ML-DFT (r2SCAN) predicts that GaPtNi₆ (P6̄m2) has a lowest bare plasma energy over all polarisations of 4.2 eV.

ML-DFT (r2SCAN) predicts that Mo₃KSe₃ (P6₃/m) has a lowest bare plasma energy over all polarisations of 0.3 eV.

ML-r2SCAN+rVV10 predicts that Sn₂AuAgSr (P2₁/m) has a lowest bare plasma energy over all polarisations of 4.5 eV.

ML-DFT (r2SCAN) predicts that Nb₃Ti₃Hf₂Ge₄ (P3̄m1) has a lowest bare plasma energy over all polarisations of 2.3 eV.